Machine-learning estimates, not calculations

[surrogate HSE06] wurtzite AlN (P63mc), As on N's site next to B on Al's site (remark: shallow levels aren't counted): (+4/+3) thermodynamic transition level above the valence band edge = 0.28 eV
[ML-HSE06] zincblende ZnS, diffusion of Zn-site W via Zn vacancies, q=+2: migration barrier = 2 eV
[estimated HSE06] monoclinic ZrO2 (P21/c, no. 14), pair made of Ba at the Zr position and N at the O position (remark: shallow levels aren't counted): (-1/-3) thermodynamic transition level above the valence band edge = 2.87 eV
[ML-predicted HSE06] InP, pair made of As at the In position and a P antisite on the In site (remark: shallow levels aren't counted): (+1/0) thermodynamic transition level above the valence band edge = 1.1 eV
[ML-HSE06] alpha-Al2O3 (R-3c), Cl on O's site next to interstitial Cu (remark: shallow levels aren't counted): (+4/+3) thermodynamic transition level below the conduction band edge = 7.6 eV
[ML-predicted HSE06] α-quartz SiO2 (P3221), F on O's site next to interstitial K: binding energy for F_O′ + K_i′ ⇌ (F_O-K_i)′′ (> 0 is attractive) = 0 eV
[ML-r²SCAN] 4H-SiC, diffusion of Si-site Mn via Si vacancies, q=+3: migration barrier = 5.24 eV
[ML-HSE06] cuprite Cu2O, pair made of Cl at the O position and Ge at the Cu position (remark: shallow levels aren't counted): (+2/0) thermodynamic transition level above the valence band edge = 0.4 eV
[ML-estimated HSE06] tetragonal SrTiO3 (I4/mcm, no. 140), pair made of Al at the Ti position and N at the O position: binding energy for Al_Ti′ + N_O••••• ⇌ (Al_Ti-N_O)•••• (> 0 is attractive) = 1.09 eV
[ML-estimated HSE06] bixbyite In2O3 (Ia-3, no. 206), pair made of Hf at the In position and Sb at the In position: binding energy for Fermi energy at mid-gap (> 0 is attractive) = -0.63 eV
[ML-HSE06] 2H-MoS2 (P63/mmc, no. 194), pair made of B at the Mo position and an interstitial Na atom: binding energy for B_Mo′′ + Na_i• ⇌ (B_Mo-Na_i)′ (> 0 is attractive) = 1.2 eV
[estimated HSE06] ZnTe, pair made of C at the Te position and a Te vacancy defect: binding energy for Fermi energy at the conduction band edge (> 0 is attractive) = 0.31 eV
[ML-HSE06] h-BN, pair made of Ta at the B position and Zr at the B position: binding energy for Ta_B× + Zr_B• ⇌ (Ta_B-Zr_B)• (> 0 is attractive) = 1.17 eV
[estimated HSE06] hexagonal La2O3, pair made of Ta at the La position and Zr at the La position (remark: shallow levels aren't counted): (0/-1) thermodynamic transition level below the conduction band edge = 0.59 eV
[ML-predicted HSE06] cubic CaF2, pair made of the F self-interstitial and an interstitial Li atom: binding energy for neutral pair from neutral constituents (> 0 is attractive) = 7.89 eV
[estimated HSE06] cubic diamond (C), pair made of substitutional Mg and an interstitial K atom (remark: shallow levels aren't counted): (0/-1) thermodynamic transition level above the valence band edge = 2.42 eV